{"compound": "InN(0001)A on a hexagonal BN(0001) substrate", "method": "ML-r²SCAN+rVV10", "remark": "this method failed a lab check", "work of separation [J/m²]": 0.59}
{"compound": "WB(001) on an AuSn₄(010) substrate", "method": "ML-r²SCAN+rVV10", "remark": "this method failed a lab check", "work of separation [J/m²]": 1.81}